Surrogate-model predictions (not calculations).

Calculations on trigonal ScNbN2 (No. 164) with ML-PBEsol yield a K0 of 277 GPa.
Calculations on a Pt3Sn(111) coating on matlockite-structured BiOCl(001) with ML-r2SCAN+rVV10 with HSE06 band edges yield an electron barrier height of 0.36 eV.
Calculations on amorphous Si47Mo42W11 oxide with ML-r2SCAN with HSE06's shift (remark: a learned potential made the glass; this method failed a lab check) yield a predicted Tauc gap of 4.18 eV.
With ML-RPBE, we obtain for rhombohedral Sr2Pd7(0001) (No. 166) a hydrogen adsorption energy calculated with the RPBE functional of -0.61 eV.
Calculations on a Na(110) coating on fluorite-structured NiSi2(110) with ML-r2SCAN+rVV10 (remark: this method failed a lab check) yield a reversible work per unit area to separate the interface into two free surfaces of 1.41 J/m^2.
With ML-r2SCAN, we obtain for VCu3Si5Ni2 (C2/m) a plasma frequency ωp of 3.04 eV.
With ML-r2SCAN+U, we obtain for monoclinic RaTi8O16 (No. 15) a heat of formation of -3.32 eV atom⁻¹.
With ML-r2SCAN+rVV10, we obtain for tetragonal Zr3Ta6IrSe17 (No. 115) a plasma frequency ωp of 1.49 eV.
Calculations on Hf3Ag on amorphous ZrO2, with 2 interfacial O atoms per nm² with ML-r2SCAN (remark: a learned potential made the glass; this method failed a lab check) yield an effective metal work function of 3.61 eV.
Calculations on the PbHf0.75Ti0.25O3/BaGeO3 interface, coherently strained to (001)-oriented LaScO3 with an ML model of a dielectric-dependent hybrid with spin–orbit coupling (remark: this method failed a lab check) yield a conduction band step from PbHf0.75Ti0.25O3 to BaGeO3 of -2.27 eV.
With ML-r2SCAN, we obtain for the Ru–W exchange defect in cubic W3Ru (No. 225) (charge: 0) a total energy change on exchanging the positions of two nearby atoms of -0.34 eV.
With ML-r2SCAN, we obtain for monoclinic Rb12PoSeO2F4 (No. 11) an effective mass of electrons of 0.38 m_0.
With ML-HSE06, we obtain for substitutional Al on the Sn site in tetragonal BeSnAs2 (No. 122) (remark: further charges may be stable) a transition level ε(0/-1) measured from the VBM of 0.02 eV.
Calculations on the trigonal HfSe2(0001)/monoclinic AlNbO4(20-1) interface with ML-r2SCAN+rVV10 with HSE06 band edges yield a valence band step from AlNbO4 to HfSe2 of 0.81 eV.
Calculations on a hexagonal NbN(10-10) contact on trigonal GaAsO4(0001), lattice match 2 with ML-r2SCAN+rVV10 with HSE06 band edges (remark: this method failed a lab check) yield an electron barrier height of 1.63 eV.
With ML-r2SCAN, we obtain for Y3Si5 on AlGaN2(0001) an interface energy E_int of 0.44 J/m^2.
Calculations on the trigonal MgCl2(0001)/orthorhombic Ge2ON2(100) interface with ML-r2SCAN+rVV10 with HSE06 band edges yield a valence band step from Ge2ON2 to MgCl2 of 0.62 eV.
With ML-r2SCAN, we obtain for monoclinic Sr2LaNbO6 (No. 12) an effective hole mass of 3.3 m_0.
With ML-r2SCAN+rVV10, we obtain for triclinic Rb9Li4GdNp2Br24 (No. 2) a predicted bandgap of 1.40 eV.
Calculations on a W(110) coating on andalusite-structured Al2SiO5(001) with ML-r2SCAN+rVV10 with HSE06 band edges yield an electron barrier height of 3.39 eV.
Calculations on monoclinic TiNb6Rh2 (No. 12) with ML-r2SCAN yield a K0 of 196 GPa.
Calculations on the (110) surface of BaNiBiAcO6 (F-43m) with ML-r2SCAN yield an ionization potential of 5.75 eV.
Calculations on interstitial As (As_i) diffusion in tetragonal Si2BAs (No. 122) (path: the easiest) with ML-HSE06 on a learned potential's paths yield a migration barrier Em of 0.79 eV.
With ML-r2SCAN+rVV10, we obtain for amorphous aluminum tantalum lanthanum oxide (Ta/(Al+Ta+La) = 0.26, La/(Al+Ta+La) = 0.23) (remark: a learned potential made the glass) a density (d) of 5.63 g/cm³.